{"compound": "magnesium scandium hafnium nitride MgScHf2N4", "space_group": "No. 74", "method": "ML-r²SCAN", "stiffness coefficient c11 [GPa]": 457}
{"compound": "ZnAs2", "space_group": "I4122", "method": "ML-r²SCAN", "stiffness coefficient c11 [GPa]": 80}
{"compound": "ZrPd7Bi2 intermetallic", "space_group": "No. 139", "method": "ML-r²SCAN", "stiffness coefficient c11 [GPa]": 167}
{"compound": "Sc4Rh2GaAl intermetallic", "space_group": "No. 166", "method": "ML-r²SCAN", "stiffness coefficient c11 [GPa]": 183}
{"compound": "zinc diphosphide (ZnP2)", "space_group": "No. 14", "method": "ML-r²SCAN", "stiffness coefficient c11 [GPa]": 132}
{"compound": "MnCu4Au intermetallic", "space_group": "No. 216", "method": "ML-r²SCAN", "stiffness coefficient c11 [GPa]": 213}
{"compound": "Sc7AlZnFe8Rh", "space_group": "No. 215", "method": "ML-r²SCAN", "stiffness coefficient c11 [GPa]": 147}
{"compound": "barium europium germanide BaEu2Ge4", "space_group": "No. 71", "method": "ML-r²SCAN", "stiffness coefficient c11 [GPa]": 95}